ML estimates for materials that may not exist (not first-principles results):

[ML-r²SCAN+rVV10] trigonal Fe₂AlN₃ (P3m1), neutral nitrogen vacancy defect, N-rich chemical potentials: ΔEf = 1.98 eV
[ML-DFT-HSE06] orthorhombic ZnCO₃ (Pnma): estimated band gap = 5.70 eV
[ML-r²SCAN with HSE06 band edges] YPd₃/Ge(111) interface (remark: this method failed a lab check): Ec − EF at the interface = 0.61 eV
[ML-r²SCAN+rVV10 with HSE06 band edges] Si₃Ge(112) [diamond structure (110)]/BaS₃(100), fit 2: valence-band offset (Si₃Ge minus BaS₃) = 1.12 eV